Surrogate-model predictions

Q: What does estimated r2SCAN+rVV10 give for cesium hydride (110) (Fm-3m) with a LaGa$_2$(10-12) (P6/mmm) overlayer (remark: this method failed a lab check: work of separation)?
A: The work of separation is 0.9 J m⁻².